BaSm63 (Fm-3m, No. 225) / ML-r²SCAN / reflectance (650 nm): 59.4 %